Estimates, from a fitted model

For each compound: ML-estimated band-gap energy [electron volts]; ML-estimated highest phonon frequency [wavenumbers]; ML-estimated enthalpy of formation ΔH_f [eV/atom]; ML-estimated volume per atom [Å³]
Ag3P0.96Sb0.04S4: 2.36 540 -0.28 21.3
RbTb0.2Lu0.8S2: 3.83 290 -2.1 26.4
CsFe(SeO3)2: 2.68 870 -1.4 16.58
GaAs0.8Sb0.2: 0.96 260 -0.36 23.8
Ni0.1Mn0.9Te: 1.22 210 -0.49 25.0
Be3Al2Zn2Te5S3: 2.66 530 -0.76 23.0
KLaLu6ZnTe12: 1.10 190 -1.4 32.5
Rb0.97Cs0.03HfAgTe3: 0.72 170 -0.9 31.7
Mg3SeS2: 4.74 310 -1.7 18.68
Na1.8K0.2SnO3 (space group C2/c): 4.05 620 -2.0 12.77
Cu1.93Zn0.98Si0.927Ge0.103Se4: 2.05 420 -0.51 21.3
RbSnAsO5: 3.89 960 -1.9 15.56
NaHg3As2Cl3: 1.92 290 -0.70 25.6
La0.7Pr0.3H2.9: 1.92 1500 -0.62 11.58
AgAuO2: 1.52 600 -0.13 13.96
NdY3Se6: 1.58 230 -2.1 25.9
CH5N2Sn0.95Ta0.05Br3 (space group Pm-3m): 2.45 3100 -0.41 17.53
Pb3SeI3Br: 2.05 140 -0.64 35.2
Hg0.03Zn0.97S: 3.36 330 -1.0 19.94
Ca2NiMoO6: 1.96 800 -2.5 11.38
Ba2Cd3Sb10 (space group F-43m): 0.39 170 -0.36 31.4
La0.1Ba0.9TiO3: 3.32 650 -3.5 12.93
K9YN4: 1.12 410 -0.19 26.6
Ba2Bi0.7As1.3Se5: 1.23 250 -1.2 29.9